Ba3Ag4 [C2/m] was studied in ML-r2SCAN, where its mean linear thermal expansion at 300 K equals 19.3 ppm/K.